Rough figures, taken from calculations and perturbed at random.

Here the change in electron barrier height (ΔΦ_B,n) for As in a void of the film (site 3, with 1 Hf and 5 Si as neighbours) at a contact of amorphous Hf0.50Si0.50 on Si, sample 4 is given by approximate HSE06 with spin–orbit coupling as about -0.20 eV.
For a solid solution of zirconium in cobalt at a temperature of 450 K, the approximate r2SCAN intergranular segregation free energy is about -1.33 eV.
[approximate HSE06] The pairing energy (neutral pair from neutral constituents, energy cost of separating the pair) for the complex formed by a lanthanum-on-zirconium substitution and a lanthanum-on-zirconium substitution in tetragonal ZrSiO4 (I4_1/amd, No. 141) is -0.6 eV.
In the case of the complex formed by a scandium-on-hafnium substitution and a tantalum-on-hafnium substitution in monoclinic ordered Hf0.5Zr0.5O2 (Pc, No. 7, an ordered alloy), the pairing energy (Fermi level in the middle of the gap, energy cost of separating the pair) from approximate HSE06 is about -0.07 eV.
